Properties predicted by machine learning (not simulated directly):

crystal; symmetry; system; theory; remark; trap level Et − Ev (−/0) [eV]
germanium disulphide (GeS2); P42/nmc, tetragonal; missing S atom; ML-hybrid DFT (HSE06); further charges may be stable; 1.6
Au6GeWS8; F-43m, cubic; Nb atom occupying a W lattice site; ML-r2SCAN with HSE06 band edges; further charges may be stable; 0.1
Cd4Te3Se; R3m, rhombohedral; Li atom occupying a Cd lattice site; ML-hybrid DFT (HSE06); further charges may be stable; 0.1
Sc2O3; Ia-3; N on O's site; ML-DD-RSH-CAM; further charges may be stable; 3.3
Pu2Sc7Hg8Br27; P4/mmm; Li on Hg's site; ML-hybrid DFT (HSE06); further charges may be stable; 0.6
Ca3AlP3; Pnma, orthorhombic; Si atom occupying a P lattice site; ML-r2SCAN+rVV10 with HSE06 band edges; further charges may be stable; 0.7
molybdenum sulfoselenide (MoSeS); R3m, rhombohedral; F atom occupying a Se lattice site; ML-r2SCAN+rVV10 with HSE06 band edges; further charges may be stable; 1.2
Ag2B2Te3Se; C2, monoclinic; missing Se atom; ML-hybrid DFT (HSE06); further charges may be stable; 1.0
CaZn15S16; P3m1, trigonal; missing S atom; ML-r2SCAN+rVV10 with HSE06 band edges; further charges may be stable; 2.9
MgCd2ZnSe4; I-4; N on Se's site; ML-r2SCAN+rVV10 with HSE06 band edges; further charges may be stable; 0.3
In2Mo3S6; P63/mmc, hexagonal; missing Mo atom; ML-r2SCAN+rVV10 with HSE06 band edges; further charges may be stable; 0.4
lanthanum aluminium oxide (LaAlO3); R-3c, rhombohedral; N atom occupying an O lattice site; ML-r2SCAN with HSE06 band edges; further charges may be stable; 2.0
YSbSe3; P21/m; Sn on Sb's site; ML-hybrid DFT (HSE06); further charges may be stable; 0.3
InAsO4; P21/c; N on O's site; ML-hybrid DFT (HSE06); further charges may be stable; 2.4
MgAs2; I4122, tetragonal; S atom occupying an As lattice site; ML-r2SCAN with HSE06 band edges; further charges may be stable; 1.3
BaGeTeO6; P-6c2, hexagonal; Mg atom occupying an O lattice site; ML-hybrid DFT (HSE06); further charges may be stable; 4.2
barium diazide (Ba(N3)2); P21/m, monoclinic; H interstitial; ML-hybrid DFT (HSE06); further charges may be stable; 3.0
BaGe2P2; P42mc; Si on P's site; ML-hybrid DFT (HSE06); further charges may be stable; 0.5
InAc3N4; Pmn21, orthorhombic; antisite N on the In sublattice; ML-r2SCAN with HSE06 band edges; further charges may be stable; 1.3
Cu4SnP10; R3m, rhombohedral; Si atom occupying a P lattice site; ML-r2SCAN with HSE06 band edges; further charges may be stable; 0.0
SrTa2O4; Fmm2, orthorhombic; N atom occupying an O lattice site; ML-r2SCAN with HSE06 band edges; further charges may be stable; 0.1
BaAu2O4; I41/a, tetragonal; antisite Au on the Ba sublattice; ML-r2SCAN with HSE06 band edges; further charges may be stable; 1.5
KSnTe3; P-1, triclinic; Br atom occupying a Te lattice site; ML-DD-RSH-CAM; further charges may be stable; 1.1
CdZn3Se4; P-43m, cubic; Li atom occupying a Zn lattice site; ML-r2SCAN with HSE06 band edges; further charges may be stable; 0.1
BaYAgTe3; Cmcm; K on Ba's site; ML-hybrid DFT (HSE06); further charges may be stable; 0.0
Na4YbGe2Se6; C2; In on Se's site; ML-hybrid DFT (HSE06); further charges may be stable; 1.3
SrGaTaO5; C2/c, monoclinic; W atom occupying a Ta lattice site; ML-r2SCAN with HSE06 band edges; further charges may be stable; 4.5
BaSr2Ta3Mn3N9; Pna21, orthorhombic; native Mn interstitial; ML-hybrid DFT (HSE06); further charges may be stable; 2.4
ZnAlCrS4; Imma; Cr vacancy; ML-hybrid DFT (HSE06); further charges may be stable; 1.1
yttrium(III) phosphate (YPO4); I41/amd, tetragonal; Cl atom occupying an O lattice site; ML-DD-RSH-CAM; further charges may be stable; 6.6
platinum diphosphide (PtP2); Pa-3, cubic; O atom occupying a P lattice site; ML-DD-RSH-CAM; further charges may be stable; 1.1
Ag7AsSe6; P213, cubic; missing Ag atom; ML-r2SCAN with HSE06 band edges; further charges may be stable; 0.1